Within ML-r2SCAN+U, the (100) face of KNaNiO₂ (I4̄, no. 82) is found to have an ionization potential of 3.38 eV.

The (010) surface of B3PaO7 (Cmcm) was studied in ML-r2SCAN meta-GGA, where its ionization potential equals 7.65 eV.

Within ML-r2SCAN meta-GGA, the (100) surface of GeP7 (P21/c) is found to have an ionization potential of 5.35 eV.

The (001) surface of CsKLiAgSe2 (P4/nmm) was studied in ML-r2SCAN meta-GGA, where its ionization potential equals 2.14 eV.